Learned estimates of DFT results for real and hypothetical materials:

[ML-DFT-r2SCAN] TiGe2N4 (space group P-3m1, trigonal), (0001) slab: ionization energy = 6.6 eV
[ML-DFT-r2SCAN] Ca10Mn4Cu6Te15 (space group Pmn21): mean electron effective mass = 1.1 m_e
[ML-DFT-r2SCAN] Ga5IrPd3O15 (space group P21/m, monoclinic), (001) slab: ionization energy = 6.5 eV
[an ML model of the study of a defect (r2SCAN+rVV10, against HSE06's band edges)] Na2SrMgBi2 (space group Pmc21, orthorhombic), hydrogen interstitial (remark: further charges may be stable): defect's formation energy in mid-gap, under the growth that favours it = 1.0 eV